# Predictions of a model fitted to DFT for materials that may not exist

crystal, theory, remark, result
In0.1875Ga0.8125As0.5625P0.4375/GaAs0.8125P0.1875 on ZnSe(001), ML-HSE06 + SOC, this method failed a lab check, conduction band lineup (GaAs0.8125P0.1875 measured from In0.1875Ga0.8125As0.5625P0.4375) 0.06 eV
"interface of In0.4375Al0.3125Ga0.25As with In0.1875Al0.75Ga0.0625As0.9375Sb0.0625, strained to GaAs (001)", ML-HSE06 + SOC, this method failed a lab check, conduction band lineup (In0.1875Al0.75Ga0.0625As0.9375Sb0.0625 measured from In0.4375Al0.3125Ga0.25As) 0.23 eV
"interface of Si0.09375Ge0.84375Sn0.0625 with InAlP (In fraction 0.8125), strained to ZnS0.4Te0.6 (110)", ML-HSE06 + SOC, this method failed a lab check, conduction band lineup (In0.8125Al0.1875P measured from Si0.09375Ge0.84375Sn0.0625) 0.40 eV
"interface of AlAs with InGaP (In fraction 0.375), strained to AlAs0.8125Sb0.1875 (110)", ML-HSE06 + SOC, this method failed a lab check, conduction band lineup (In0.375Ga0.625P measured from AlAs) -0.22 eV
"interface of AlAsSb (Sb fraction 0.875) with In0.4375Al0.5625As0.3125Sb0.6875, strained to InAs0.8125Sb0.1875 (001)", ML-HSE06 + SOC, this method failed a lab check, conduction band lineup (In0.4375Al0.5625As0.3125Sb0.6875 measured from AlAs0.125Sb0.875) -0.29 eV
"interface of ZnCdSe (Zn fraction 0.875) with In0.25Al0.75As0.25P0.75, strained to InP (110)", ML-HSE06 + SOC, this method failed a lab check, conduction band lineup (In0.25Al0.75As0.25P0.75 measured from Zn0.875Cd0.125Se) 0.33 eV
"interface of AlGaAs (Al fraction 0.5) with AlGaAs (Al fraction 0.25), strained to GaAs (001)", ML-HSE06 + SOC, this method failed a lab check, conduction band lineup (Al0.25Ga0.75As measured from Al0.5Ga0.5As) -0.18 eV
"interface of InGaAs (In fraction 0.4375) with InAlAs (In fraction 0.5625), strained to InP (001)", ML-HSE06 + SOC, this method failed a lab check, conduction band lineup (In0.5625Al0.4375As measured from In0.4375Ga0.5625As) 0.42 eV